Mg3(BO3)2 in R-3c, Si on B's site by ML-r2SCAN with HSE06 band edges (remark: further charges may be stable) => (-/0) defect level above the top of the valence band 4.41 eV
KSb in P21/c, Te dopant on a Sb site by ML-DD-RSH-CAM (remark: further charges may be stable) => (0/+) defect level above the top of the valence band 0.86 eV
Fm-3m PbSe(100)/P42/mnm NiF2(100) by ML-r2SCAN+rVV10 (remark: this method failed a lab check) => work of separation 0.41 J/m2
Ag5Al3Bi2S20Zn10(001) surface in P4/nmm, from the bulk band edges by ML-DFT-r2SCAN => ionization energy 4.94 eV
InAs1−xPx (x = 0.375)/InAs0.4375P0.375Sb0.1875 interface, coherently strained to (001)-oriented InAs by ML-HSE06+SOC (remark: this method failed a lab check) => hole barrier from the first layer into the second layer -0.18 eV
Pm-3m LaAlO3(110) on P63/mmc Hf2S(0001) by ML-r2SCAN+rVV10 (remark: this method failed a lab check) => work of separation 2.70 J/m2
N12W11(001) surface in P-1 by ML-DFT-r2SCAN => surface energy γ 2.24 J/m2
Fe(110)/LaAlO3(11−20) (rhombohedral perovskite type) by ML-r2SCAN+rVV10 (remark: this method failed a lab check) => work of separation 1.74 J/m2
BaCa2NSb in R3m by ML-DFT-r2SCAN => effective mass of electrons 0.39 m0
NiAl(110)/LiTaO3(11−20) (lithium niobate type) by ML-r2SCAN+rVV10 (remark: this method failed a lab check) => work of separation 1.28 J/m2
Mo2RuSi(211) surface in P42/mmc by ML-DFT-r2SCAN => WF 4.42 eV
BaAcAgTe3 in Pnma by ML-r2SCAN+rVV10 (remark: without LO-TO splitting) => top zone-centre optical mode 138 cm-1